These calculated values have been blurred a little, so none is exact.

Q: What is the approximate hybrid DFT (HSE06) Eb for neutral pair from neutral constituents (energy released on pairing) for the S_C–Si_C pair in 4H-carborundum? A: about 0.0 eV.
We consider P on Si's site next to interstitial F in 4H-SiC (P63mc), for which the approximate hybrid DFT (HSE06) Eb for neutral pair from neutral constituents (energy released on pairing) is 3.81 eV.
Approximate hybrid DFT (HSE06) predicts the Eb for neutral pair from neutral constituents (energy released on pairing) for P on Si's site next to interstitial O in zinc-blende SiGe (F-43m, an ordered alloy) (remark: P_Si–O_i(+1) can rearrange into a lower defect; P_Si(+1) can rearrange into a lower defect) to be 0.2 eV.
Here the Eb for neutral pair from neutral constituents (energy released on pairing) for the Ca_Zr–N_O pair in monoclinic zirconium oxide (remark: the host may rearrange around Ca_Zr–N_O(0); the host may rearrange around Ca_Zr(0)) is given by approximate hybrid DFT (HSE06) as about 2.81 eV.
Next is the C_O–C_O pair in o-hafnium dioxide (Pca2_1) (remark: a level of C_O–C_O may be missing), where approximate hybrid DFT (HSE06) puts the Eb for neutral pair from neutral constituents (energy released on pairing) at about 5.08 eV.
For the Sn_Ge–F_i pair in diamond-cubic germanium (Fd-3m), the approximate hybrid DFT (HSE06) Eb for neutral pair from neutral constituents (energy released on pairing) is about 0.3 eV.
Within the approximate hybrid DFT (HSE06) approximation, the Eb for neutral pair from neutral constituents (energy released on pairing) for the Ga_Al–Zr_Al pair in w-aluminium nitride takes the value about 0.55 eV.
Note that the approximate hybrid DFT (HSE06) Eb for neutral pair from neutral constituents (energy released on pairing) for N on Si's site next to interstitial H in diamond cubic Si (Fd-3m) is about 2.70 eV.
Within approximate hybrid DFT (HSE06), the Eb for neutral pair from neutral constituents (energy released on pairing) for C on Si's site next to Ti on Si's site in β-Si3N4 (P63/m) comes to 0.38 eV.
Density functional theory with approximate hybrid DFT (HSE06) puts the Eb for neutral pair from neutral constituents (energy released on pairing) for C on N's site next to Mn on Ga's site in wurtzite GaN (P63mc) at about 1.63 eV.
Turning to the complex formed by scandium incorporated on the silicon sublattice and vanadium incorporated on the silicon sublattice in 4H-carborundum (P6_3mc), the approximate hybrid DFT (HSE06) Eb for neutral pair from neutral constituents (energy released on pairing) amounts to about 1.36 eV.
With exchange and correlation described by approximate hybrid DFT (HSE06), the Eb for neutral pair from neutral constituents (energy released on pairing) for the V_Ga–V_O pair in monoclinic gallia (remark: v_Ga–v_O can rearrange into a lower defect; v_Ga can rearrange into a lower defect) is 5.38 eV.
The approximate hybrid DFT (HSE06) value of the Eb for neutral pair from neutral constituents (energy released on pairing) for Zn on Al's site next to interstitial Cu in α-Al2O3 (R-3c) (remark: Zn_Al–Cu_i can rearrange into a lower defect) is about 8.13 eV.
Estimated Eb for neutral pair from neutral constituents (energy released on pairing) for the F_i–H_i pair in monoclinic InGaZnO4 (indium gallium zinc oxide) (P2/m, ordered alloy) (remark: F_i can rearrange into a lower defect) (approximate hybrid DFT (HSE06)): about 2.4 eV.
